All results below come from a machine-learned surrogate that estimates what the named method would give; none is a calculation or measurement. Some random noise has been added.

Applied to a vacancy whose nearest neighbours include one Se in germanium with an interstitial Li atom attached, surrogate HSE06 gives the incremental binding energy (separate cluster and interstitial minus the combined complex, all neutral) as 2.0 eV.
With surrogate r2SCAN+rVV10, the relaxed separation energy per unit area for the Sn(100)/B-ended aluminium diboride-type ScB2(0001) boundary decorated with Zr at 11.7 atoms per nm² (remark: this method has passed no lab check, and failed one on pairs that react) is 3.3 J/m2.
For the complex formed when an extra Mn atom between lattice sites joins a complex of one vacancy and three Te on adjoining lattice sites in Si (remark: all defects neutral), the incremental interstitial binding energy at the surrogate HSE06 level of theory is about 1.1 eV.
For Na occupying one Ti site with Cl occupying one O site as its nearest neighbour in TiO2 (I41/amd), we find the surrogate HSE06 neutral binding energy (referenced to the two isolated neutral defects, positive if pairing is favoured) to be about 4.4 eV.
At the surrogate r2SCAN level, the relaxed work of separation for the CuPd(110)-on-PdCoO2(01-12) (delafossite structure) interface carrying 5.8 P atoms per square nanometre (remark: not checked against measurements) is 0.77 J/m².
Within the surrogate HSE06 approximation, the binding energy (separated minus paired, all defects neutral) for substitutional Re on the Ga site in the first coordination shell of Hf substituting for Ga in GaAs takes the value 0.6 eV.
Next is Cd(0001)/B-ended Ta2B(001) (CuAl2 structure) with Cl at an areal density of 11.0 nm^-2 between film and substrate (remark: this method has passed no lab check, and failed one on pairs that react), where surrogate r2SCAN+rVV10 puts the relaxed work of separation at 0.8 J/m2.
In the surrogate HSE06 description of a pair of adjacent defects in rutile GeO2 comprising the Ru interstitial and a single Mn interstitial (remark: all defects neutral), the binding energy is 0.32 eV.
Evaluating the film-substrate work of separation (including relaxation, with the impurity remaining on the surface where it is more stable) for rock salt-type TiN(001) covered first with 0.60 ML of O and then with Fe(110) (remark: this method has passed no lab check, and failed one on pairs that react) with surrogate r2SCAN+rVV10 gives about 2.1 J/m².
Surrogate r2SCAN+rVV10 puts the relaxed work of separation (impurity left on the energetically preferred surface) for the interface between Al(111) and rutile-type MgF2(110) containing 1.1e15 N atoms per square centimetre (remark: this method failed a lab check: a work of adhesion's change between two substrates) at about 1.3 J/m2.
